Calculated results with some random noise added

According to approximate r2SCAN, Pt_i [0] in SiC in P63mc (4H) has a migration enthalpy (within the (0 0 1) plane) of 0.98 eV. According to approximate r2SCAN, interstitial hydrogen diffusion in Al2O3 in C2/m (θ-phase, charge -1) has a long-range migration barrier (along [0 1 0]) of 1 eV. At the approximate r2SCAN level, diffusing F interstitials [-1] in SiGe, ordered as zinc blende (the real alloy is random) shows an activation energy for migration (in all three dimensions) of 0.5 eV. According to approximate r2SCAN, K on interstitial sites [+1] in zinc-blende GaAs has a kinetic barrier to long-range diffusion (in all three dimensions) of 1.28 eV. At the approximate r2SCAN level, Ru_int carrying total charge 0 in zinc-blende ZnS (unpaired electrons: 2) shows a diffusion barrier (in all three dimensions) of 0.8 eV. At the approximate r2SCAN level, Zr on the Al site paired with a Al vacancy in Al in Fm-3m (fcc) shows a migration barrier (in all three dimensions) of 1.29 eV. According to approximate HSE06, Pt on interstitial sites in the +2 charge state in SnO2 in P42/mnm (rutile) has a migration enthalpy (along [0 0 1]) of 1.08 eV. At the approximate r2SCAN level, the +1 state of Li interstitial in Si (diamond-cubic) shows a long-range migration barrier (in all three dimensions) of 0.51 eV. At the approximate r2SCAN level, C in interstitial configuration in Ir in Fm-3m (fcc) shows a hopping barrier for long-range diffusion (in all three dimensions) of 1.61 eV. According to approximate r2SCAN, migration of interstitial H in WS2 in P63/mmc (bulk 2H, charge -1) (remark: r2SCAN's barrier changed by -0.10 eV from the smaller supercell to the larger, so it may not be converged in the cell's size) has a migration enthalpy (within the (0 0 1) plane) of 0.83 eV. According to approximate r2SCAN, the Ru interstitial carrying total charge +1 in BN (hexagonal, unpaired electrons: 1) (remark: If the spin changes on the way, to 3 unpaired electrons, the barrier in r2SCAN could be as low as 1.15 eV; If the spin changes on the way, to 3 unpaired electrons, the barrier in HSE06 could be as low as 1.23 eV) has a kinetic barrier to long-range diffusion (within the (0 0 1) plane) of 1.26 eV. At the approximate HSE06 level, diffusing Ni interstitials with charge +2 in YF3 in Pnma (orthorhombic, unpaired electrons: 2) shows a kinetic barrier to long-range diffusion (along [0 1 0]) of 1.74 eV. According to approximate r2SCAN, Sc_Ga with a neighbouring V_Ga with charge -3 in GaP in F-43m (zinc-blende) has a kinetic barrier to long-range diffusion (in all three dimensions) of 2.37 eV. At the approximate r2SCAN level, the 0 state of the Si interstitial in SnO (tetragonal) (remark: In r2SCAN a form with the displaced host atom further from the guest, or the host further rearranged, lies up to 0.2 eV below the lowest compact form; In r2SCAN, at the lowest form, the triplet lies only +0.07 eV from the closed shell before it relaxes, and no path was calculated in it) shows a diffusion barrier (within the (0 0 1) plane) of 2 eV. According to approximate r2SCAN, interstitial Ru atoms carrying total charge 0 in ZnSe in F-43m (zinc-blende, unpaired electrons: 2) has a migration energy (in all three dimensions) of 0.34 eV. According to approximate r2SCAN, Ca on interstitial sites [+2] in β-Si3N4 has a migration barrier (along [0 0 1]) of 0.18 eV.